# Values estimated by a neural network for known or invented materials

Within ML-HSE06+SOC, In0.3125Ga0.6875As/In0.1875Al0.8125As0.75Sb0.25 on In0.25Al0.75As(001) (remark: this method failed a lab check) is found to have a hole barrier from the first layer into the second of 0.1 eV.
ML MoSe2 with an a-Si0.9Al0.1O1.95 overlayer was studied in ML-r²SCAN with hybrid band edges (remark: a learned potential made the glass; this method failed a lab check), where its electron barrier equals 2.6 eV.
Within ML-r2SCAN, the ThSiSe4 (001) surface (I41/amd, tetragonal) is found to have a surface energy of 0.3 J/m².
Within ML-r²SCAN+D3, a-Si11Sb4S85 (remark: a learned potential made the glass) is found to have a formation energy of -0.2 eV/atom.
the Sr5O(PO4)3 (21-30) surface (P63/m, hexagonal) was studied in ML-r2SCAN, where its ionization potential equals 4.7 eV.
YB12 on 6H-SiC(0001) was studied in ML-r²SCAN with HSE06 band edges (remark: this method failed a lab check), where its electron barrier equals 0.9 eV.
Within ML-r2SCAN, the (101) surface of SrHf(AsO4)2 (C2/m) is found to have an ionization potential of 7.4 eV.
The (11-21) surface of Ag2TiF8 (P-3m1) was studied in ML-r²SCAN+D4, where its ionization potential equals 8.7 eV.
Within ML-DD-RSH-CAM, a missing Li atom in LiPbF3 (R3c, rhombohedral) (remark: further charges may be stable) is found to have a transition level above valence band (+1/0) of 1.2 eV.
Within ML-r²SCAN+rVV10 with HSE06 band edges, the TaC(100)/ML MoSe2 contact (remark: this method failed a lab check) is found to have an electron barrier of 0.3 eV.
Within ML-r²SCAN with HSE06 band edges, Ag3Sn in contact with ZnO(000-1) (remark: this method failed a lab check) is found to have an electron barrier of 0.5 eV.
TiV6P4 (P-6m2, hexagonal) was studied in ML-r2SCAN, where its energy of formation equals -0.9 eV per atom.